Within ML-r²SCAN, orthorhombic MoCu₂O₃ (Cmmm) is found to have a plasma frequency of 2.65 eV.

tetragonal IrCoCaGe₂ (I-4m2) was studied in ML-r²SCAN, where its plasma frequency equals 3.67 eV.

Within ML-r²SCAN, tetragonal Al₂InZr₉ (P4/mmm) is found to have a plasma frequency of 3.19 eV.

Within ML-r²SCAN, Sr2Pd2In (Fdd2) is found to have a plasma frequency of 2.25 eV.

Within ML-r2SCAN+rVV10, hexagonal AlBa₆Sb₂ (P-62m) is found to have a plasma frequency of 1.01 eV.

Within ML-r²SCAN, orthorhombic FeNbHf₂ (Amm2) is found to have a plasma frequency of 3.02 eV.

Within ML-r²SCAN, monoclinic Ti₈N₁₁ (C2/m) is found to have a plasma frequency of 2.21 eV.

hexagonal Zn₂HfY₆ (P-62m) was studied in ML-r²SCAN, where its plasma frequency equals 1.96 eV.

Within ML-r²SCAN, orthorhombic GaRu₆Ti₅ (Immm) is found to have a plasma frequency of 3.51 eV.

Within ML-r²SCAN, monoclinic Au₁₁PdIn₃La₁₁Ca₁₃ (C2/m) is found to have a plasma frequency of 1.82 eV.

Within ML-r²SCAN, tetragonal W₂Ir₉Ti₃Sc₄ (P4/mmm) is found to have a plasma frequency of 4.46 eV.

Within ML-r²SCAN, Cr3Si4 (I4/mmm) is found to have a plasma frequency of 2.32 eV.

rhombohedral ZnIrMgSr (R3m) was studied in ML-r²SCAN, where its plasma frequency equals 4.14 eV.

rhombohedral Pd₃Ca₂P (R-3m) was studied in ML-r²SCAN, where its plasma frequency equals 4.60 eV.

ZrTiCo2Si2C2 (I4/mmm) was studied in ML-r²SCAN, where its plasma frequency equals 3.05 eV.

Within ML-r²SCAN, monoclinic Al₂GaCu₈ (C2/m) is found to have a plasma frequency of 7.73 eV.

tetragonal Al₄Cu (P4/mmm) was studied in ML-r²SCAN, where its plasma frequency equals 9.23 eV.

Within ML-r²SCAN, monoclinic Al₃Ir₂Mg₂ (C2/m) is found to have a plasma frequency of 4.69 eV.

Within ML-r²SCAN, monoclinic Cr₅Ta₂Mg₅ (C2/m) is found to have a plasma frequency of 2.23 eV.

Within ML-r²SCAN, tetragonal In₄AuZr₅ (P4/mmm) is found to have a plasma frequency of 4.27 eV.

hexagonal Lu₁₅Ge₉BPt₂ (P6₃/mcm) was studied in ML-r²SCAN, where its plasma frequency equals 1.62 eV.

Within ML-r²SCAN, orthorhombic Zn₄Nd₃ (Cmcm) is found to have a plasma frequency of 2.51 eV.

Within ML-r²SCAN, tetragonal PtPd₄MnAs (P4/mmm) is found to have a plasma frequency of 4.73 eV.

trigonal In₆GaSr₂ (P-3m1) was studied in ML-r²SCAN, where its plasma frequency equals 4.77 eV.

rhombohedral Al₇Cu₂YLa₂ (R-3m) was studied in ML-r²SCAN, where its plasma frequency equals 3.63 eV.

Within ML-r²SCAN, La3RuAg (P-1) is found to have a plasma frequency of 2.14 eV.

Within ML-r2SCAN, from the Fermi surface, orthorhombic RhMo₂Nb₃ (Cmmm) is found to have a mean plasma frequency of 4.36 eV.

trigonal Bi₂Zn₂Sr (P-3m1) was studied in ML-r2SCAN+rVV10, where its plasma frequency equals 1.30 eV.

tetragonal Ni₁₃Tm₂Sb₂AsP₄ (P4/mmm) was studied in ML-r²SCAN, where its plasma frequency equals 3.34 eV.

Within ML-r²SCAN, monoclinic Ce₄N₂S₃ (C2/m) is found to have a plasma frequency of 0.65 eV.

Within ML-r²SCAN, orthorhombic In₄AgBa (Cmcm) is found to have a plasma energy in r2SCAN of 4.42 eV.

Within ML-r²SCAN, monoclinic Ni₇Ti₆ (C2/m) is found to have a plasma frequency of 2.13 eV.